Throughout this document, values are a machine-learned model's estimates of what the named functional would produce, not calculations or measurements. Some random noise has been added.

Method: ML-predicted HSE06; property: trapping energy (energy released when the neutral cluster binds one more neutral interstitial); structure: diamond-cubic Ge (Fd-3m) containing H at an interstitial site attached to the vacancy-dopant cluster Mg3V; value: 2.3 eV.
Note on Si on Ge's site next to interstitial Nb in diamond-cubic Ge (Fd-3m): complex binding energy (positive means attraction) for neutral pair from neutral constituents with ML-predicted HSE06 is about 0.29 eV.
We consider interstitial F bound to the vacancy-centred S4V cluster in diamond-cubic Ge (Fd-3m) (remark: all defects neutral), for which the ML-predicted HSE06 interstitial-to-cluster binding energy is 1.34 eV.
ML-predicted HSE06 predicts the association energy (isolated defects minus complex) for neutral defects for Re on Ge's site next to interstitial F in diamond-cubic Ge (Fd-3m) to be 1.8 eV.
In ML-predicted HSE06, the binding energy (positive if they attract) (between neutral defects) associated with a substitutional Ru dopant complexed with an Al interstitial defect in silicon is 2.3 eV.
What does ML-predicted HSE06 give for the attachment energy (one extra neutral interstitial joining a neutral cluster, positive if bound) of the Mn_i defect attached to a single AsV defect in diamond-cubic Ge (Fd-3m)? about 3.5 eV.
System: a vacancy with three Bi on neighbouring lattice sites in Ge after capturing interstitial C; functional: ML-predicted HSE06; trapping energy (energy released when the neutral cluster binds one more neutral interstitial): 1.55 eV.
The value we adopt for the ML-predicted HSE06 binding energy (positive if they attract) (between neutral defects) of a Zr–Co defect pair (Zr_i–Co_Ge) in zinc-blende SiGe (ordered mixed crystal) is about 2.35 eV.
At the ML-predicted HSE06 level, the interstitial trapping energy for an interstitial Li atom bound to a cluster of two Sb substituted next to a vacancy in diamond cubic Si (Fd-3m) (remark: all defects neutral) is 1.79 eV.
Applied to Be on Ge's site next to Sb on Si's site in zinc-blende SiGe (F-43m, an ordered alloy), ML-predicted HSE06 gives the binding energy (positive means attraction) for neutral defects as 2.08 eV.
For reference, the ML-predicted HSE06 pairing energy (energy cost of separating the pair) for neutral pair from neutral constituents for a defect pair of Ru in an interstitial position and an Y substitutional (Ru$_\text{i}$–Y$_\text{Ge}$) in α-Ge is 2.52 eV.
[ML-predicted HSE06] The binding energy (positive if they attract) (between neutral defects) for the Al$_{i}$-Na$_{Si}$ complex in diamond cubic silicon is 4.7 eV.
For Cd on Si's site next to interstitial Li in diamond cubic Si (Fd-3m), the E_bind for neutral pair from neutral constituents (positive means attraction) at the ML-predicted HSE06 level of theory is 1.5 eV.
For interstitial H next to interstitial Pd in zinc-blende SiGe (F-43m, an ordered alloy), ML-predicted HSE06 gives the binding energy of the complex (neutral pair from neutral constituents, > 0 is attractive) as 1.3 eV.
Density functional theory with ML-predicted HSE06 puts the binding energy (positive if they attract) (between neutral defects) for Hf on Ge's site next to interstitial Al in diamond-cubic Ge (Fd-3m) at 2.5 eV.
The binding energy (neutral defects, positive means attraction) for the Mn(Si)–Sb(Si) center in zinc blende SiGe (F-43m, ordered alloy phase), according to ML-predicted HSE06, is 1.47 eV.
When a vacant site bordered by one Se and one Al in substitutional positions in diamond-cubic Ge (Fd-3m) is treated with ML-predicted HSE06, the total neutral-cluster binding energy is 3.2 eV.
